Surrogate-model predictions

{"formula": "Pm-3m ZrRu(110) on P-4m2 InGaSb2(112) [zincblende (110)]", "xc": "ML-estimated r²SCAN+rVV10", "remark": "this method failed a lab check: work of separation", "work of separation [J m⁻²]": 2.13}
{"formula": "Al-terminated Nb₂AlC (0001) with a barium (110) overlayer", "xc": "ML-estimated r²SCAN+rVV10", "remark": "this method has passed no lab check, and failed one on pairs that react", "work of separation [J m⁻²]": 1.79}
{"formula": "molybdenum diphosphide (111) deposited on hexagonal cadmium selenide (0001)A", "xc": "ML-estimated r²SCAN+rVV10", "remark": "this method failed a lab check: work of separation", "work of separation [J m⁻²]": 0.65}
{"formula": "P6222 TaGe2(10-10) on Pm-3m LuPd(100)", "xc": "ML-estimated r²SCAN+rVV10", "work of separation [J m⁻²]": 3.48}
{"formula": "Pm-3m MgAu(111) on P6/mmm YSi2(10-11)", "xc": "ML-estimated r²SCAN+rVV10", "work of separation [J m⁻²]": 1.71}
{"formula": "manganese aluminum (001) deposited on LaCuO₂ (01-12)", "xc": "ML-estimated r²SCAN+rVV10", "remark": "this method failed a lab check: work of separation", "work of separation [J m⁻²]": 1.67}
{"formula": "Fm-3m Cu(111) on Fm-3m Mg2Si(110)", "xc": "ML-estimated r²SCAN+rVV10", "remark": "this method failed a lab check: work of separation", "work of separation [J m⁻²]": 2.3}
{"formula": "Cmmm Ta5B6(111) on Cmce Ga(111)", "xc": "ML-estimated r²SCAN+rVV10", "work of separation [J m⁻²]": 2.93}
{"formula": "Ag₂BaGeS₄ (001) deposited on SrZrN₂ (10-14)", "xc": "ML-estimated r²SCAN+rVV10", "work of separation [J m⁻²]": 0.75}
{"formula": "P4mm BaTiO3(100) on I-42m Cu2HgGeS4(001)", "xc": "ML-estimated r²SCAN+rVV10", "work of separation [J m⁻²]": 0.87}
{"formula": "tungsten disulfide (0001) deposited on NbBO₄ (100)", "xc": "ML-estimated r²SCAN+rVV10", "work of separation [J m⁻²]": 0.37}
{"formula": "cobalt disilicide (111) deposited on scandium nitride (100)", "xc": "ML-estimated r²SCAN+rVV10", "remark": "this method failed a lab check: work of separation", "work of separation [J m⁻²]": 1.71}